Machine-learning estimates, not calculations

1. bixbyite In2O3, empty In lattice site immediately neighbouring one S atom in place of a host O atom: ML-estimated HSE06 neutral-state association energy 3.33 eV
2. HfZrO4 (space group Pc), Be on Hf's site next to interstitial Fe, an ordered alloy: estimated HSE06 binding energy (positive if they attract) (Be_Hf(0) + Fe_i(+3) → Be_Hf–Fe_i(+3)) 2.42 eV
3. θ-Al2O3, Ta_i carrying total charge +2: surrogate r2SCAN energy barrier for diffusion (excluding formation) 1.24 eV
4. alpha-quartz GeO2 (space group P3121), nearest-neighbor pair of fluorine substituting for oxygen and carbon in place of one germanium atom: surrogate HSE06 complex binding energy for total charge 0 1.62 eV
5. monoclinic ZrO2, H interstitial with an extra Na atom between lattice sites as its nearest neighbour: surrogate HSE06 binding energy for all-neutral constituents 2.62 eV
6. tetragonal SrTiO3, silicon replacing a titanium atom beside a Cd_Ti substitution: ML-estimated HSE06 charge-neutral pair binding energy 0.26 eV
7. diamond (C), nearest-neighbor pair of an extra, interstitial C atom and a K atom occupying a C site: surrogate HSE06 binding energy (positive if they attract) (K_C(-1) + C_i(0) → K_C–C_i(-1)) 4.73 eV
8. ferroelectric orthorhombic HfO2, extra O atom between lattice sites adjacent to the Mg_Hf substitutional defect: ML-predicted HSE06 binding energy for Mg_Hf(0) + O_i(+1) → Mg_Hf–O_i(+1) 1.76 eV